Crystal; Method; Density (d) [g/cm^3]
melt-quenched amorphous germanium-silicon-selenium (14 at.% Ge, 24 at.% Si and 62 at.% Se); an ML model of a learned potential; 3.47